Surrogate-model predictions

At the surrogate HSE06 level, a nearest-neighbor pair of a Cr atom at an interstitial site and a Sr atom occupying a Hf site in monoclinic HfO2 (remark: shallow levels aren't counted) shows a (+3/+2) level measured from the valence band maximum of 0.22 eV.